| formula | functional | remark | dens. [g cm⁻³] |
|---|---|---|---|
| non-crystalline Ga0.47Ge0.03Sb0.05Se0.45 | ML-r²SCAN+rVV10 | a learned potential made the glass | 5.04 |
| amorphous Sb33P15Se52 | ML-r²SCAN+rVV10 | a learned potential made the glass | 4.86 |
| non-crystalline Hf0.69Ti0.31O2 | ML-r²SCAN+rVV10 | a learned potential made the glass | 7.92 |
| non-crystalline Zn0.54In0.28Ge0.18O1.32 | ML-r²SCAN+rVV10 | a learned potential made the glass | 5.78 |
| non-crystalline Pb0.4Ca0.35Zr0.17W0.08O1.33 | ML-r²SCAN+rVV10 | a learned potential made the glass | 6.27 |
| amorphous Sr33Si30Ti23Al14 oxide | ML-r²SCAN+rVV10 | a learned potential made the glass | 3.51 |
| non-crystalline Zn0.52Sn0.27W0.21O1.69 | ML-r²SCAN+rVV10 | a learned potential made the glass | 6.33 |
| amorphous Zn53Ga43In4 oxide | ML-r²SCAN+rVV10 | a learned potential made the glass | 5.40 |